The following values are all machine-learning estimates of the named functional's results, rather than calculations or measurements. Some random noise has been added.

Checked the ML-predicted HSE06 binding energy of the complex (neutral defects, energy released on pairing) for a defect pair of a Te dopant on an As site and a Mg dopant on a B site in zinc-blende boron arsenide and got about 2.3 eV.
For the first-neighbour pair formed by a single silver adatom and tantalum on the Te sublattice in MoTe<sub>2</sub> monolayer, we find the ML-predicted HSE06 binding energy (cost of moving the two defects far apart, all species neutral) to be 1.5 eV.
With the ML-predicted HSE06 functional, the Eb for neutral pair from neutral constituents (energy released on pairing) for a nearest-neighbor Al_{i}–Ru_{Si} pair in diamond cubic silicon (Fd-3m) works out to about 2.6 eV.
We report the ML-predicted r2SCAN relaxed work of separation (impurity left on the energetically preferred surface) for the Pd(001)/B-terminated Mo<sub>2</sub>B(001) junction incorporating 9.8e14 atoms/cm² of aluminum (remark: not checked against measurements) as about 3.0 J m⁻².
Our ML-predicted HSE06 estimate of the binding energy E_b (positive means attraction) for neutral pair from neutral constituents for N on O's site next to Sc on Mg's site in MgO (Fm-3m) is 4.9 eV.
ML-predicted HSE06 predicts the interstitial detachment energy (cost of moving the added interstitial far from the cluster, all species neutral) for the defect in α-Ge made by adding silver at an interstitial site to a cluster of one Si substituted next to a vacancy to be about 3.91 eV.
[ML-predicted HSE06] The Eb (isolated defects minus complex) for neutral pair from neutral constituents for a calcium dopant on a titanium site neighboring a zirconium interstitial defect in anatase O2Ti (I41/amd, tetragonal) is about 5.4 eV.
Evaluating the binding energy (positive if they attract) (between neutral defects) for a Fe–vacancy defect pair (Fe_Si–V_Si) in quartz (SiO2) (P3_221) with ML-predicted HSE06 gives about 2.34 eV.
ML-predicted r²SCAN+rVV10 predicts the relaxed work of separation (cost per unit area of detaching the film, with the impurity on the more favourable face) for Ag(001) on SrMoO<sub>3</sub>(110) with chromium at 9.8 atoms per nm² trapped beneath the film (remark: this method has passed no lab check, and failed one on pairs that react) to be 2.4 J m⁻².
This section concerns a complex of bromine substituting for Se and an added fluorine atom on top of the layer at nearest-neighbour separation in WSe<sub>2</sub> monolayer (remark: all defects neutral), whose defect-pair binding energy in ML-predicted HSE06 is 2.0 eV.
Method: ML-predicted r2SCAN; property: relaxed film-substrate work of separation; structure: the CuAu(101)/NaF(001) interface with 0.55 ML of fluorine (remark: not checked against measurements); value: 0.4 J m⁻².
Our ML-predicted r²SCAN+rVV10 estimate of the work of separation (relaxed, with the impurity staying on whichever surface gives the lower energy) for an interface holding 4.7 oxygen atoms per square nanometre between Sn(100) and HfC(001) (remark: this method has passed no lab check, and failed one on pairs that react) is 1.1 J m⁻².
We consider TiSi(210) coated with In(101), with sulfur impurities at 6.2e14 cm⁻² at the boundary (remark: not checked against measurements), for which the ML-predicted r2SCAN impurity-modified work of separation is 0.35 J m⁻².
For the Sb-Pd pair (Sb_O–Pd_Ge) in tetragonal germania, the ML-predicted HSE06 binding energy of the complex (isolated defects minus complex) for neutral pair from neutral constituents is about 1.71 eV.
At the ML-predicted HSE06 level, the pairing energy (neutral pair from neutral constituents, isolated defects minus complex) for Ba on Si's site next to Ba on Si's site in diamond cubic Si (Fd-3m) is 2.36 eV.
